ML-r2SCAN + spin-orbit coupling predicts that Rb<sub>3</sub>La<sub>3</sub>ZrSe<sub>8</sub> (space group R-3m) has a magnitude of the valence-band spin splitting of 0.00 meV.